Compound, Symmetry, Functional, Single-crystal elastic constant C11 [GPa]
zinc scandium zirconium oxide (Zn2ScZrO6), "P2_1/c, no. 14", ML-r²SCAN, 258